Surrogate-model predictions

1. interface between Cd(0001) and Hf-terminated SrHfO3(101): ML-predicted r2SCAN+rVV10 (remark: this method failed a lab check: a work of adhesion's change between two substrates) W_sep 0.69 J/m^2
2. hexagonal AuSn(10-10)/hexagonal Hf(10-11): ML-predicted r2SCAN+rVV10 W_sep 3.24 J/m^2
3. hexagonal Hf5Ge3(10-10)/cubic ZrIr3(110): ML-predicted r2SCAN+rVV10 W_sep 5.74 J/m^2
4. rock-salt LiH(100)/rhombohedral MoS2(0001): ML-predicted r2SCAN+rVV10 W_sep 0.39 J/m^2
5. cubic CoAl(100)/c-BN(100): ML-predicted r2SCAN+rVV10 (remark: this method failed a lab check: work of separation) W_sep 4.15 J/m^2
6. orthorhombic AuSn4(001)/tetragonal NbP(001): ML-predicted r2SCAN+rVV10 W_sep 2.59 J/m^2
7. bcc W(110)/trigonal SrZn2P2(0001): ML-predicted r2SCAN+rVV10 (remark: this method failed a lab check: work of separation) W_sep 2.45 J/m^2
8. tetragonal YB4(100)/bcc Na(100): ML-predicted r2SCAN+rVV10 W_sep 1.16 J/m^2
9. orthorhombic W2C(010)/monoclinic TaSb2(001): ML-predicted r2SCAN+rVV10 W_sep 4.55 J/m^2
10. rhombohedral LiPb(10-11)/orthorhombic ZrSi(001): ML-predicted r2SCAN+rVV10 W_sep 1.68 J/m^2
11. chalcopyrite CuBS2(101)/cubic Bi4Si3O12(110): ML-predicted r2SCAN+rVV10 W_sep 0.88 J/m^2
12. interface between Ce(111) and V-terminated VB2(0001): ML-predicted r2SCAN+rVV10 (remark: this method has passed no lab check, and failed one on pairs that react) W_sep 3.35 J/m^2
13. Cmcm YGe(010) on Fd-3m MgCu2(110): ML-predicted r2SCAN+rVV10 W_sep 2.48 J/m^2
14. bcc Ta(100)/rock-salt KI(110): ML-predicted r2SCAN+rVV10 (remark: this method failed a lab check: work of separation) W_sep 0.52 J/m^2
15. rhombohedral Bi(0001)/hexagonal NiSb(0001): ML-predicted r2SCAN+rVV10 W_sep 1.39 J/m^2
16. rock-salt InTe(110)/cubic TaC(100): ML-predicted r2SCAN+rVV10 W_sep 1.1 J/m^2